Machine-learning estimates, not calculations

| crystal | space group | system | functional | remark | result |
|---|---|---|---|---|---|
| α-quartz SiO2 | - | complex of a F atom occupying an O site and Na on the Si site | ML-predicted HSE06 | shallow levels aren't counted | +2/+1 level below the conduction band minimum 7.39 eV |
| monoclinic HfO2 | - | single Fe interstitial paired with N occupying one O site at nearest-neighbour distance | ML-estimated HSE06 | shallow levels aren't counted | 0/-1 level below the conduction band minimum 1.71 eV |
| monoclinic ZrO2 | - | Ag atom occupying a Zr site paired with a La atom occupying a Zr site | ML-predicted HSE06 | shallow levels aren't counted | transition level below conduction band (0/-1) 4.28 eV |
| HfSiO4 | I41/amd | nearest-neighbour pair of the Be_Si substitutional defect and the Be-on-Si substitution | ML-predicted HSE06 | shallow levels aren't counted | transition level below conduction band (-1/-2) 5.23 eV |
| wurtzite AlN | P63mc | complex of a Re_Al substitution and a Fe interstitial | ML-estimated HSE06 | shallow levels aren't counted | distance of the +1/0 level below the conduction band 2.27 eV |
| BN | F-43m | Ga_B-V_N pair | ML-predicted HSE06 | shallow levels aren't counted | charge transition level (0/-1) below the conduction band minimum 1.62 eV |
| bulk 2H-MoS2 | - | single Al atom replacing Mo in the first coordination shell of an extra H atom between lattice sites | ML-estimated HSE06 | shallow levels aren't counted | charge transition level (-1/-2) below the conduction band minimum 0.66 eV |
| zircon, ZrSiO4 | - | barium at a zirconium site next to titanium substituting for zirconium | ML-estimated HSE06 | shallow levels aren't counted | -1/-2 thermodynamic level below the CBM 4.88 eV |
| wurtzite GaN | - | Re_Ga-Y_Ga complex | estimated HSE06 | shallow levels aren't counted | ε(+2/+1) measured down from the conduction band edge 1.59 eV |
| β-Si3N4 | - | complex of O at a N site and substitutional Zr on the Si sublattice | estimated HSE06 | shallow levels aren't counted | -1/-3 level below the conduction band minimum 1.14 eV |
| β-Ga2O3 | - | complex of C replacing a Ga atom and Li on the Ga site | estimated HSE06 | shallow levels aren't counted | +2/+1 thermodynamic level below the CBM 3.38 eV |
| zinc-blende InP | F-43m | first-neighbour pair formed by a single Cu atom replacing In and the Se-on-P substitution | ML-predicted HSE06 | shallow levels aren't counted | energy of the 0/-1 transition below the conduction band bottom 1.17 eV |
| C | Fd-3m | interstitial Li immediately neighbouring a vacancy left by a missing C atom | surrogate HSE06 | shallow levels aren't counted | transition level below conduction band (+1/0) 4.51 eV |